{"compound": "monoclinic C4Ti2V3", "space_group": "C2/m, No. 12", "method": "ML-r²SCAN, quasi-harmonic to first order", "average linear CTE at 300 K (r2SCAN) [×10⁻⁶ K⁻¹]": 5.6}
{"compound": "orthorhombic Ba3Ca2O9Zn4", "space_group": "Pbam, No. 55", "method": "ML-r²SCAN, quasi-harmonic to first order", "average linear CTE at 300 K (r2SCAN) [×10⁻⁶ K⁻¹]": 12.4}
{"compound": "trigonal Ca2MgN3", "space_group": "P-3m1, No. 164", "method": "ML-r²SCAN, quasi-harmonic to first order", "average linear CTE at 300 K (r2SCAN) [×10⁻⁶ K⁻¹]": 13.6}
{"compound": "monoclinic As2CCa2Ru2", "space_group": "C2/m, No. 12", "method": "ML-DFT-r2SCAN", "average linear thermal expansivity at T = 300 K [×10⁻⁶ K⁻¹]": 10.5}
{"compound": "tetragonal Ba2P2S9Te", "space_group": "I-4, No. 82", "method": "ML-DFT-r2SCAN", "average linear thermal expansivity at T = 300 K [×10⁻⁶ K⁻¹]": 19.4}
{"compound": "triclinic Ag8Cd7In8MgS24", "space_group": "P1, No. 1", "method": "ML-r²SCAN+rVV10, quasi-harmonic to first order", "average linear CTE at 300 K (r2SCAN) [×10⁻⁶ K⁻¹]": 3.8}
{"compound": "rhombohedral CrIn6O12", "space_group": "R-3, No. 148", "method": "ML-r²SCAN, quasi-harmonic to first order", "average linear CTE at 300 K (r2SCAN) [×10⁻⁶ K⁻¹]": 11.3}
{"compound": "HgSe", "space_group": "P3221", "method": "ML-r²SCAN+rVV10", "average linear thermal expansivity at T = 300 K [×10⁻⁶ K⁻¹]": 19.4}
{"compound": "monoclinic Mo6Os", "space_group": "C2/m, No. 12", "method": "ML-r²SCAN, quasi-harmonic to first order", "average linear CTE at 300 K (r2SCAN) [×10⁻⁶ K⁻¹]": 5.6}
{"compound": "rhombohedral GaPd4Rh3", "space_group": "R-3m, No. 166", "method": "ML-r²SCAN, quasi-harmonic to first order", "average linear CTE at 300 K (r2SCAN) [×10⁻⁶ K⁻¹]": 11.5}
{"compound": "tetragonal Ba2O5W", "space_group": "I4cm, No. 108", "method": "ML-r²SCAN, quasi-harmonic to first order", "average linear CTE at 300 K (r2SCAN) [×10⁻⁶ K⁻¹]": 14.6}
{"compound": "InPt2P", "space_group": "Cmcm", "method": "ML-r²SCAN, quasi-harmonic to first order", "average linear CTE at 300 K (r2SCAN) [×10⁻⁶ K⁻¹]": 11.7}
{"compound": "cubic HoO6Y3", "space_group": "Ia-3, No. 206", "method": "ML-DFT-r2SCAN", "average linear thermal expansivity at T = 300 K [×10⁻⁶ K⁻¹]": 6.6}
{"compound": "orthorhombic AgGe", "space_group": "Pnma, No. 62", "method": "ML-DFT-r2SCAN", "average linear thermal expansivity at T = 300 K [×10⁻⁶ K⁻¹]": 21.2}
{"compound": "Mn4SnGa2", "space_group": "R3m", "method": "ML-r²SCAN, quasi-harmonic to first order", "average linear CTE at 300 K (r2SCAN) [×10⁻⁶ K⁻¹]": 19.8}
{"compound": "Ta2MnCo", "space_group": "Fm-3m", "method": "ML-DFT-r2SCAN", "average linear thermal expansivity at T = 300 K [×10⁻⁶ K⁻¹]": 6.2}
{"compound": "tetragonal iron palladium", "space_group": "P4/mmm, No. 123", "method": "ML-DFT-r2SCAN", "average linear thermal expansivity at T = 300 K [×10⁻⁶ K⁻¹]": 14.0}
{"compound": "ekanite (Ca2O20Si8Th)", "method": "ML-r²SCAN, quasi-harmonic to first order", "average linear CTE at 300 K (r2SCAN) [×10⁻⁶ K⁻¹]": 2.0}
{"compound": "hexagonal AcHgTl", "space_group": "P63mc, No. 186", "method": "ML-r²SCAN, quasi-harmonic to first order", "average linear CTE at 300 K (r2SCAN) [×10⁻⁶ K⁻¹]": 17.1}
{"compound": "rhombohedral F5FrNa4", "space_group": "R-3m, No. 166", "method": "ML-r²SCAN, quasi-harmonic to first order", "average linear CTE at 300 K (r2SCAN) [×10⁻⁶ K⁻¹]": 33.0}
{"compound": "orthorhombic CuIrNi2", "space_group": "Pmm2, No. 25", "method": "ML-r²SCAN, quasi-harmonic to first order", "average linear CTE at 300 K (r2SCAN) [×10⁻⁶ K⁻¹]": 10.7}
{"compound": "cubic Be3MgTe4", "space_group": "P-43m, No. 215", "method": "ML-r²SCAN+rVV10", "average linear thermal expansivity at T = 300 K [×10⁻⁶ K⁻¹]": 7.6}
{"compound": "rhombohedral Co3Fe3Ge2", "space_group": "R3m, No. 160", "method": "ML-DFT-r2SCAN", "average linear thermal expansivity at T = 300 K [×10⁻⁶ K⁻¹]": 10.4}
{"compound": "Y15Sc3Bi2O30", "space_group": "Pmna", "method": "ML-DFT-r2SCAN", "average linear thermal expansivity at T = 300 K [×10⁻⁶ K⁻¹]": 6.9}